Estimates for ideal, clean interfaces

Task: estimate the surrogate r2SCAN+rVV10 result for P21/c Co2Al9(101) on P-3m1 MgI2(0001) (remark: this method failed a lab check: work of separation).
Answer: W_sep 0.33 J m-2

Task: estimate the surrogate r2SCAN+rVV10 result for fcc Ag (100) grown on hexagonal YB2 (10-10).
Answer: W_sep 2.52 J m-2

Q: What does surrogate r2SCAN+rVV10 give for fcc Al (100) grown on half-Heusler ZrCoBi (110) (remark: this method failed a lab check: work of separation)?
A: The W_sep is 2.2 J m-2.

Q: What does surrogate r2SCAN+rVV10 give for Ir(001) on PtCoO2(01−12) (delafossite structure) (remark: this method has passed no lab check, and failed one on pairs that react)?
A: The W_sep is 3.09 J m-2.

Q: What does surrogate r2SCAN+rVV10 give for Pnma IrGe(011) on P42/mnm IrO2(101)?
A: The W_sep is 1.76 J m-2.

Task: estimate the surrogate r2SCAN+rVV10 result for Cmcm TiSi2(021) on R-3c LaAlO3(11-20) (remark: this method failed a lab check: work of separation).
Answer: W_sep 1.39 J m-2

Q: What does surrogate r2SCAN+rVV10 give for Al(001) on YB6(111) (calcium hexaboride structure) (remark: this method has passed no lab check, and failed one on pairs that react)?
A: The W_sep is 1.63 J m-2.

Task: estimate the surrogate r2SCAN+rVV10 result for fcc Ag (110) grown on rhombohedral Ni3S2 (01-12).
Answer: W_sep 2.36 J m-2

Q: What does surrogate r2SCAN+rVV10 give for tetragonal Ni3P (101) grown on cubic RbBr (110) (remark: this method failed a lab check: work of separation)?
A: The W_sep is 0.51 J m-2.

Q: What does surrogate r2SCAN+rVV10 give for Pm-3m TmIn3(110) on P-6m2 MoP(10-10)?
A: The W_sep is 2.26 J m-2.

Q: What does surrogate r2SCAN+rVV10 give for η′-Cu6Sn5 (110) grown on hexagonal ZrNi3 (10-10)?
A: The W_sep is 3.27 J m-2.

Task: estimate the surrogate r2SCAN+rVV10 result for A15 Nb3Au (110) grown on rhombohedral Ga7Te10 (01-12) (remark: this method failed a lab check: work of separation).
Answer: W_sep 2.7 J m-2

Q: What does surrogate r2SCAN+rVV10 give for orthorhombic HfSi2 (010) grown on orthorhombic Ca2Ga2O5 (110) (remark: this method failed a lab check: work of separation)?
A: The W_sep is 1.99 J m-2.

Task: estimate the surrogate r2SCAN+rVV10 result for hexagonal AlB2 (10-11) grown on cubic Ag3PO4 (110) (remark: this method failed a lab check: work of separation).
Answer: W_sep 2.13 J m-2

Q: What does surrogate r2SCAN+rVV10 give for the LaScO3 (100)–Al3Sc (111) interface (remark: this method failed a lab check: a work of adhesion's change between two substrates)?
A: The W_sep is 1.32 J m-2.

Q: What does surrogate r2SCAN+rVV10 give for β-Mn-type Mo3Al2C (100) grown on monoclinic Nb2Se (001)?
A: The W_sep is 2.44 J m-2.